These calculated values have been blurred a little, so none is exact.

The value we adopt for the approximate r²SCAN+rVV10 with HSE06 band edges n-type SBH of a PdCu3(110)/GeS(001) Schottky contact (remark: this method failed a lab check: a barrier's change between two metals on one substrate) is about 0.8 eV.
Applied to a LaRh2(111)/rhombohedral Al2O3(0001) Schottky contact (remark: this method failed a lab check: a barrier's change between two metals on one substrate), approximate r²SCAN+rVV10 with HSE06 band edges gives the n-type SBH as 3.76 eV.
The approximate r²SCAN with HSE06 band edges result for the n-type SBH of ZrC on GaAs(001) (remark: this method failed a lab check: a barrier's change between two contacts on one III–V crystal; this method failed a lab check: a barrier's change between two nitrides or other such compounds on Si or Ge) is 0.00 eV.
The predicted n-type SBH for the Ta2O5(111) (B-type pentoxide structure)/Bi(0001) interface, using approximate r²SCAN+rVV10 with HSE06 band edges, is about 0.81 eV.
Within the approximate r²SCAN+rVV10 with HSE06 band edges approximation, the n-type SBH for the GaN(11−20) (wurtzite structure)/La(001) interface takes the value about 1.0 eV.
For the n-type SBH for P63/mmc Sm(0001) on R3m GeTe(11-20) (remark: this method failed a lab check: a barrier's change between two metals on one substrate; 4f levels left out), the approximate r²SCAN+rVV10 with HSE06 band edges value is about 0.4 eV.
